Source of all values: a machine-learned model estimating the named method's output, not calculations or measurements. Some random noise has been added.

The entry for C on a host lattice site at the interface between TiPdGe and Si(100) (remark: an idealized interface) records the surrogate DFT-r2SCAN dopant segregation energy (best interface site relative to the semiconductor interior, negative if the interface is preferred) as -1.0 eV.
For the segregation energy per dopant atom for As on the Si sublattice at the interface of amorphous Nb2O5 on Si(100) (remark: an idealized interface; a learned potential made the glass), the surrogate DFT-r2SCAN value is -0.6 eV.
Q: What is the surrogate DFT-r2SCAN interfacial dopant segregation energy for a single In atom replacing Si at the plane of contact between Nb3Sn and Si(100) (remark: an idealized interface)? A: -1.5 eV.
This section concerns an interstitial Na atom at the buried interface of Sc-covered SiGe(100) (remark: an idealized interface), whose dopant segregation energy (best interface site relative to the semiconductor interior, negative if the interface is preferred) in surrogate DFT-r2SCAN is about -1.3 eV.
